formula & symmetry & functional & estimated bandgap [eV] \\
\hline
CaCd(SO4)2 & C2/c & ML-DFT (r2SCAN) & 5.03 \\